Task: estimate the ML model of the study of a defect (r²SCAN+rVV10, against HSE06's band edges) result for a S interstitial defect in PRhSe in P2₁3 (remark: further charges may be stable).
Answer: energy of formation of the defect with the Fermi energy at the gap centre, in the growth limit that favours it 4.06 eV

Task: estimate the ML-DFT (r2SCAN) result for amorphous Si75Te25 oxynitride with 40% N (remark: a learned potential made the glass).
Answer: ε(0) 8.3

Q: What does ML-r²SCAN+rVV10 give for the Sn(101)/single-layer ZrS₃ contact?
A: The work of separation without relaxation is 0.34 J/m^2.

Q: What does ML-r²SCAN+rVV10 give for Ir(001) on a MoC(101̄1) (tungsten carbide structure) substrate (remark: this method failed a lab check)?
A: The ideal work of separation is 5.18 J/m^2.

Task: estimate the ML-r²SCAN+U result for Cd₃Ni₂O₈ in P1̄.
Answer: conduction-band effective mass 3.1 mₑ

Task: estimate the ML-DFT (r2SCAN) result for Al₃As₃MgTe in Pmn2₁.
Answer: high-frequency dielectric constant 7.51

Q: What does ML-r²SCAN with HSE06 band edges give for Ti2Cu3 on 4H-SiC(000-1) (remark: this method failed a lab check)?
A: The n-type barrier height is 1.17 eV.

Q: What does ML-r²SCAN+rVV10 with HSE06 band edges give for Mg on Y's site in YInTe3 in Cmc21 (in the growth that favours it most) (remark: further charges may be stable)?
A: The defect formation enthalpy with the Fermi energy at midgap is 0.29 eV.

Q: What does ML-DFT (r2SCAN) give for GaMn₂Rh₃ in Cmmm?
A: The formation energy from the elements is -0.60 eV atom⁻¹.

Task: estimate the ML-r²SCAN+rVV10 with HSE06 band edges result for P6₃mc ZnO(101̄0) on I4̄2d CuGaSe₂(101), lattice match 2.
Answer: E_v(ZnO) - E_v(CuGaSe₂) -1.66 eV

Task: estimate the ML-r²SCAN with HSE06 band edges result for Pm on Mg's site in Ca6Mg3Cd3Si6P16 in I-4 (remark: further charges may be stable; 4f levels left out).
Answer: charge-state transition level (0/-) referenced to the VBM 1.96 eV

Q: What does ML-DFT (PBEsol) give for C₂LuRu(100) surface in Pnma?
A: The WF is 3.23 eV.